{"compound": "hexagonal WMoS4", "space_group": "P-6m2, #187", "system": "Mo–W antisite pair, charge: 0", "method": "ML-r2SCAN+rVV10", "energy to exchange two nearby atoms [eV]": -0.1}
{"compound": "scheelite-type calcium tungstate", "system": "at a temperature of 300 K", "method": "ML-r2SCAN", "isotopically pure lattice thermal conductivity [W/(m K)]": 3.0}